Surrogate-model predictions

formula, method, remark, work of separation [J m⁻²]
P6/mmm AlB2(10-12) on I-42m Ag2BaGeS4(001), ML-r2SCAN+rVV10, this method failed a lab check: work of separation, 1
trigonal CaMg2As2(0001)/tetragonal calcium chromate (100) stack, ML-r2SCAN+rVV10, -, 1
Cmcm YGe3(021) on Pm-3m LaMg(110), ML-r2SCAN+rVV10, -, 2.2
Ccce AuSn4(001) on Pm-3m ScAl3(111), ML-r2SCAN+rVV10, -, 1.5
cubic lithium zinc nitride (110)/cubic LiAlGe(110) stack, ML-r2SCAN+rVV10, -, 1.3
trigonal zirconium ditelluride (0001)/monoclinic BaO2H2(001) stack, ML-r2SCAN+rVV10, this method failed a lab check: work of separation, 0.3
cubic HfMo2(110)/hexagonal ruthenium(0001) stack, ML-r2SCAN+rVV10, -, 5.2
P63/mmc Dy(0001) on Fm-3m Ca(111), ML-r2SCAN+rVV10, -, 1.5
tetragonal Gd2BiO2(103)/orthorhombic barium iodide (001) stack, ML-r2SCAN+rVV10, this method failed a lab check: work of separation, 0.6
hexagonal ruthenium(10-10)/trigonal silica(10-11) stack, ML-r2SCAN+rVV10, this method failed a lab check: work of separation, 2.3
P6/mmm ScB2(10-11) on Fm-3m Th(100), ML-r2SCAN+rVV10, -, 2.6
orthorhombic hafnium digermanide (001)/rhombohedral antimony(0001) stack, ML-r2SCAN+rVV10, -, 0.7
hexagonal copper(II) sulfide (0001)/orthorhombic zirconium monosilicide (001) stack, ML-r2SCAN+rVV10, -, 2.1
titanium disilicide (001) [Fddd]/cubic Co2FeGa(100) stack, ML-r2SCAN+rVV10, -, 4.1
P4/mbm YB4(110) on P-3m1 Sc2C(01-11), ML-r2SCAN+rVV10, -, 3.5
cubic rubidium auride oxide (110)/cubic potassium hydride (100) stack, ML-r2SCAN+rVV10, -, 0.2
hexagonal chromium antimonide (10-10)/trigonal tantalum hemicarbide (01-11) stack, ML-r2SCAN+rVV10, -, 2.8
hexagonal tungsten mononitride (0001)/trigonal Ag2BaS2(10-11) stack, ML-r2SCAN+rVV10, this method failed a lab check: work of separation, 1.9
cubic nickel(111)/orthorhombic ScAlN2(010) [wurtzite (10-10)] stack, ML-r2SCAN+rVV10, this method failed a lab check: work of separation, 2.1
R-3m Bi(0001) on Im-3m Nb(110), ML-r2SCAN+rVV10, -, 1.5
Fm-3m Rh(111) on Pmmn TaNi3(001), ML-r2SCAN+rVV10, -, 4.8
cubic LaPd3(111)/cubic platinum(111) stack, ML-r2SCAN+rVV10, -, 3.4
cubic YAg(111)/hexagonal tantalum diboride (0001) stack, ML-r2SCAN+rVV10, -, 3.3
cubic lanthanum aluminate (110)/monoclinic scandium niobate (110) stack, ML-r2SCAN+rVV10, -, 2